Estimates from a network trained on simulations for materials that may not exist:

We ran ML-DFT (r2SCAN) on CuGe<sub>16</sub>F<sub>31</sub> [P1] and found that its electronic contribution to the dielectric constant from r2SCAN is 3.04. When Sr2GaTaO6 [Fm-3m] is calculated with ML-DFT (r2SCAN), the electronic contribution to the dielectric constant from r2SCAN is 4.18.